compound  symmetry  method  ε(0)
rhombohedral GeIrF6  R-3  ML-r2SCAN+U and HSE06  6.3